Estimated by a model fitted to DFT

{"compound": "Ca(001)/Y₂Si₂O₇(111) (thortveitite type)", "method": "ML-predicted r²SCAN+rVV10", "remark": "this method failed a lab check: a work of adhesion's change between two substrates", "work of separation [J/m²]": 1.2}